Predictions of a model fitted to DFT for real and hypothetical materials (not first-principles results):

Zn(0001) contact to InSe monolayer by ML-r²SCAN+rVV10 with HSE06 band edges (remark: this method failed a lab check) -> n-SBH 0.21 eV
B₄Ba₅O₁₄Se in No. 128 by ML-DFT (r2SCAN) -> electronic dielectric constant 3.22
Al₆BaCo (101) surface in No. 123 by ML-DFT (r2SCAN) -> workfunction 2.87 eV
AlSb/AlAs0.5625Sb0.4375 on Zn0.75Cd0.25Se(001) by ML-HSE06 with spin–orbit coupling (remark: this method failed a lab check) -> Ev(AlSb) - Ev(AlAs₀.₅₆₂₅Sb₀.₄₃₇₅) 0.57 eV
Ta2C on Si(111) by ML-r²SCAN with HSE06 band edges (remark: this method failed a lab check) -> n-SBH 0.39 eV
film of cubic BaMoO₃(100) on orthorhombic CaCl₂(100) by ML-r²SCAN+rVV10 with HSE06 band edges (remark: this method failed a lab check) -> n-SBH 2.41 eV
Nb(110) on LiYF4(101) (scheelite structure) by ML-r²SCAN+rVV10 with HSE06 band edges -> n-SBH 3.39 eV
Al₄Ca₂NiO₃ in No. 115 by ML-DFT (r2SCAN) -> estimated bandgap 0.00 eV
Ir impurity in Au at T = 750 K by ML-DFT (r2SCAN) -> free energy change per solute atom on segregation from the bulk to grain boundaries -0.06 eV
AsO₅Ti in No. 14 by ML-r²SCAN+U+rVV10 -> formation enthalpy -1.98 eV per atom
CaCu₃O₁₃P₃ in No. 11, Cu_P + P_Cu antisite pair, charge: 0 by ML-DFT (r2SCAN) -> ΔE for site exchange of a nearby atom pair 2.63 eV
Bi₂CuO₆Pd (100) surface in No. 14, from the bulk band edges by ML-hybrid DFT (HSE06) -> IP 5.89 eV